| formula | symmetry | system | theory | remark | IP [eV] |
|---|---|---|---|---|---|
| Cu2GaAlTe4 | Pmn21 | (010) surface | ML-r²SCAN+rVV10 | - | 4.7 |
| Al2SiSe | I-42d | (110) surface | ML-r²SCAN+rVV10 | - | 5.3 |
| orthorhombic As3Bi3I6TeZn4 | Pmm2, No. 25 | (001) facet | ML-r²SCAN+rVV10 | - | 5.5 |
| Tl4BaTe3 | I4/mcm | (001) surface | ML-r²SCAN+rVV10 | - | 4.5 |
| RbLiSnS2 | C2/m | (31-1) surface | ML-r²SCAN+rVV10 | - | 4.1 |
| DyTaO4 | P2/c | (110) surface | ML-DFT (r2SCAN) | 4f levels left out | 6.8 |
| monoclinic H4Sn | C2/c, No. 15 | (10-1) facet | ML-r²SCAN+rVV10 | - | 7.8 |
| Ga2Sn2O5 | Cccm | (311) surface | ML-r²SCAN+rVV10 | - | 5.6 |